Predictions of a model fitted to DFT for materials that may not exist (not simulated directly):

ML-r2SCAN gives La2Ir3ScSi4 in No. 107 a rms Fermi velocity of 3.95 ×10⁵ m/s.
ML-r2SCAN predicts that V3BO6 in No. 62 has a transverse sound speed of 4.80 km/s.
ML-r2SCAN predicts that Pt3WTi3 in Cmmm has an absorption of a small sphere in water (700 to 1350 nm) of 3.63 μm²/μm³.
ML-r2SCAN+U gives Fe2MoO6 in No. 60 a largest spin moment within a sphere of 3.96 μB.